Note: every value here is a machine-learned estimate of the named method's result; none was calculated or measured. Some random noise has been added.

With the ML-estimated HSE06 functional, the pair binding energy (neutral charge states, negative if unbound) for an added W atom on top of the layer and one H atom in place of a host Se atom side by side in monolayer MoSe2 works out to 1.5 eV.
We report the ML-estimated HSE06 binding energy for a single Ag interstitial and Si substituting for Te side by side in zinc-blende CdTe (remark: all defects neutral) as about 1.4 eV.
Density functional theory with ML-estimated HSE06 puts the neutral complex binding energy for the As_La substitutional defect as a nearest neighbour of vanadium substituting for La in rhombohedral LaAlO3 at about 1.0 eV.
For a single Cr interstitial adjacent to Li on a host lattice site in diamond, the ML-estimated HSE06 binding energy (neutral pair relative to its separate neutral parts, positive if bound) is 8.9 eV.
For a single P atom replacing S paired with Br on the S sublattice at nearest-neighbour distance in monolayer WS2, we find the ML-estimated HSE06 binding energy (energy released when two neutral defects form a neutral pair) to be 2.00 eV.
The ML-estimated HSE06 data give the binding energy (drop in energy from two distant neutral defects to one neutral pair) for W at an interstitial site and Bi at a site normally held by C on neighbouring sites in 4H-SiC as about 0.3 eV.
The ML-estimated HSE06 number for the pair binding energy of a pair of adjacent defects in SnO2 comprising the Bi-on-O substitution and H substituting for O (remark: all defects neutral) is 0.1 eV.
Based on ML-estimated HSE06, the binding energy (energy released when two neutral defects form a neutral pair) for a defect pair in β-Si3N4 with the Cd_Si substitutional defect next to the Cd_Si substitutional defect is estimated at 0.1 eV.
Method: ML-estimated HSE06; property: pair binding energy (neutral charge states, negative if unbound); structure: an extra Zn atom between lattice sites with Hf at an interstitial site as its nearest neighbour in orthorhombic Si2N2O; value: about 1.6 eV.
Question: For a complex of the As_Ti substitutional defect and a single Zr interstitial at nearest-neighbour separation in TiO2 (P42/mnm), what is the pair binding energy (neutral charge states, negative if unbound) in ML-estimated HSE06? Answer: 0.77 eV.
The ML-estimated HSE06 result for the pair binding energy (energy of the isolated neutral defects minus that of the neutral pair) of B at an interstitial site with S at a site normally held by Sb as its nearest neighbour in GaSb is 1.9 eV.
Method: ML-estimated HSE06; property: pair binding strength (energy by which the neutral pair lies below its separate neutral constituents); structure: the nearest-neighbour pair of substitutional F on the Te site and As substituting for Cd in CdTe; value: about 0.78 eV.
ML-estimated HSE06 neutral-pair binding energy (positive when the pair is more stable than its separate neutral parts) for a single Mo adatom immediately neighbouring an adsorbed Cl atom in monolayer MoS2: 3.7 eV.
